Estimates, from a fitted model

Columns: ML-estimated band gap [eV]; ML-estimated Knoop hardness [HV]; ML-estimated atomic volume [Å³]; ML-estimated thermal conductivity [W/(m K)]; ML-estimated rigidity modulus [GPa]
Cu$_{0.9}$Eu$_{0.1}$Cl = 2.60, 106, 20.3, 0.66, 11.9
Y$_{1.98}$Eu$_{0.02}$O$_{2}$S = 4.74, 670, 16.35, 8.0, 68
InSb$_{4}$S$_{7}$ = 1.58, 115, 24.3, 0.97, 17.4
Cs$_{2}$La$_{2}$Yb$_{2}$TeS$_{6}$ = 2.39, 242, 29.9, 0.97, 21.2
Ba6Er2C4O17 = 5.65, 383, 15.01, 1.69, 34.0
SrY$_{2}$MgO$_{5}$ = 5.51, 901, 13.21, 2.47, 78
Ba$_{4}$Zr$_{2}$PtO$_{10}$ = 2.69, 766, 15.36, 1.83, 60
Rb$_{0.05}$Cs$_{1.834}$Sr$_{0.0384}$O = 1.78, 106, 32.8, 0.74, 6.3
Al$_{0.1}$Cd$_{0.9}$Sb$_{0.19}$Te$_{0.81}$ = 1.28, 133, 32.6, 1.22, 15.6
Na$_{4}$Mn$_{2}$Sn$_{4}$Sb$_{2}$Se$_{15}$ = 1.37, 93, 27.5, 0.67, 11.7
MnCd2Te4Cu = 1.44, 124, 30.6, 1.95, 14.2
Ba$_{2.8}$Ca$_{0.2}$Ag$_{2}$Sn$_{2}$S$_{8}$ = 2.31, 206, 25.6, 0.57, 22.0
Ga$_{1.56}$Sb$_{0.44}$Te$_{0.3}$ = 0.59, 222, 24.6, 13.7, 23.7
RbLuS$_{1.8}$Te$_{0.2}$ [R-3m] = 3.43, 228, 27.1, 1.96, 28.8
La$_{4}$Ti(SO)$_{4}$ = 1.40, 476, 19.48, 1.51, 41.9
Ca3GaAs3 = 1.11, 394, 24.7, 1.81, 30.7
Ag$_{2}$PtI$_{6}$ = 1.11, 73, 33.3, 0.56, 8.0
NiBiIS$_{2}$ = 0.84, 162, 23.6, 1.02, 20.5
TiCdTe$_{3}$ = 0.23, 158, 28.8, 0.64, 15.9
SrZnGeSe₄ = 2.45, 247, 26.8, 1.04, 19.3
Cu2Ge0.27Si0.73Te3 = 0.65, 285, 25.8, 2.19, 22.7
K8PtC7Br2N10 = 4.40, 101, 21.1, 1.08, 7.6
FeBaO$_{2}$ = 1.71, 501, 16.12, 2.99, 40.8
Ag$_{1.95}$Cu$_{0.05}$GeF$_{6}$ = 4.23, 168, 14.05, 0.95, 11.2
Lu$_{2}$Si$_{3}$N$_{6}$ = 4.31, 1894, 11.79, 9.0, 112
CuGa$_{0.7}$Al$_{0.3}$Te$_{2}$ = 1.46, 268, 27.0, 3.85, 24.9
SePb4I6 = 2.09, 47.8, 37.5, 0.351, 9.4
AlCd$_{2}$CuS$_{4}$ = 2.42, 247, 21.5, 2.42, 24.3
SrNb$_{2}$B$_{2}$O$_{9}$ [Cmc2$_{1}$] = 3.72, 886, 12.29, 1.82, 54
PbHg$_{3}$(TeBr$_{3}$)$_{2}$ = 2.42, 44.1, 32.4, 0.303, 8.0
RbCd$_{0.48}$Zn$_{0.52}$Sb = 0.66, 172, 33.5, 1.26, 15.4
TaAgSn0.88Ge1.12O7 = 3.28, 679, 13.35, 1.90, 49.5